Machine-learning estimates, not calculations

monoclinic hafnia, N_i-Lu_Hf complex / ML-estimated hybrid DFT (HSE06) / binding energy Eb (> 0 is attractive) for neutral pair from neutral constituents 2.58 eV